Estimated by a model fitted to DFT

With surrogate r²SCAN+rVV10, we obtain for Pm-3m HoTl(100) on Pm-3m K3AuO(100) (remark: this method failed a lab check: work of separation) a work of separation (WoS) of 1.22 J m⁻².
Calculations on Pmmn Ag3Sn(100) on Fm-3m Ag(111) with surrogate r²SCAN+rVV10 yield a work of separation (WoS) of 2.01 J m⁻².
With surrogate r²SCAN+rVV10, we obtain for Pm-3m BaSnO3(100) on Pm-3m K3OI(100) a work of separation (WoS) of 2.09 J m⁻².
Calculations on hexagonal MnTe(0001) grown on hexagonal GaS(0001) with surrogate r²SCAN+rVV10 yield a work of separation (WoS) of 0.17 J m⁻².